Please note that all values here are machine-learned estimates of the indicated method's results, not actual calculations or measurements. Some random noise has been added.

According to ML-HSE06, the association energy for neutral pair from neutral constituents (isolated defects minus complex) for a complex of a missing Cd atom and a Zn dopant on a Cd site (VCd–ZnCd) in zinc-blende CdTe (F-43m, no. 216) equals -0.09 eV.
Turning to N on a host lattice site where CuSe2 meets Ge(111) (remark: an idealized interface), the ML-r2SCAN best-site segregation energy (interface minus semiconductor interior) amounts to about -1.0 eV.
The value we adopt for the ML-r2SCAN work of separation after relaxation of the Sn(100)/WB(110) interface with P impurities at 8.1e14 cm⁻² (remark: not checked against measurements) is about 0.4 J/m^2.
Method: ML-HSE06; property: binding energy (positive if they attract) (between neutral defects); structure: a Te–Y defect pair (Te(As)–Y(Ga)) in CuAu-I ordered In0.5Ga0.5As (P-4m2, chemically ordered alloy); value: 0.1 eV.
With the ML-HSE06 functional, the binding energy (positive if they attract) (between neutral defects) for the tantalum-vacancy pair (Ta$_{Zr}$–V$_{O}$) in baddeleyite (zirconia) works out to -0.3 eV.
The short answer is that the ML-HSE06 pair binding energy for neutral pair from neutral constituents (isolated defects minus complex) for a substitutional boron impurity at the zinc site adjacent to a substitutional bromine impurity at the tellurium site in cubic ZnTe is 0.07 eV.
The entry for Bi on O's site next to interstitial Mn in cubic Sc2O3 (Ia-3) records the ML-HSE06 association energy for neutral defects (positive = bound) as 2.9 eV.
According to ML-HSE06, the binding energy (positive if bound) for neutral defects for the complex formed by O at an interstitial site and Fe at an interstitial site in diamond cubic silicon equals 0.56 eV.
If you need the work of adhesion (energy per area to part the interface into relaxed surfaces, leaving the impurity where the energy is lower) for the Pt(001)-on-NaTaO3(120) interface carrying 2.7 atoms/nm² of B (remark: not checked against measurements), ML-r2SCAN gives 0.6 J/m^2.
Applied to In on the Si sublattice at the interface of LaTe (relaxed from COD 4344351) on SiGe(100) (remark: an idealized interface), ML-r2SCAN gives the segregation energy as -1.00 eV.
Turning to the Ta-F pair (Taᵢ–Fᵢ) in zinc-blende Si₀.₅Ge₀.₅ (compositionally ordered alloy), the ML-HSE06 E_b for neutral defects (positive means attraction) amounts to about 1.0 eV.
Going by ML-HSE06, the neutral-interstitial binding energy for one Zr atom in an interstitial position trapped by a vacant site bordered by two S in substitutional positions in Ge should be 3.4 eV.
Evaluating the E$_{b}$ (positive = bound) for neutral pair from neutral constituents for interstitial N paired with interstitial vanadium in zircon-type hafnium orthosilicate with ML-HSE06 gives 5.5 eV.
Entry for the phosphorus–magnesium complex (P_As–Mg_Ga) in GaAs: ML-HSE06 pairing energy for neutral defects (energy released on pairing) = 0.6 eV.
Property: E_bind (energy released on pairing) for neutral defects; system: N on Si's site next to Sc on Si's site in zinc-blende SiGe (F-43m, an ordered alloy); ML-HSE06 value: about 0.9 eV.
Entry for a single In2Ga2V defect in elemental silicon-I: ML-HSE06 overall cluster binding energy (all species neutral, positive when more stable than the fully separated parts) = 6.2 eV.
